Surrogate-model predictions

estimated HSE06 run on α-aluminum(III) oxide, S at the O position complexed with the vanadium interstitial (remark: shallow levels aren't counted) finished: transition level ε(+2/+1) measured from the VBM = 4.16 eV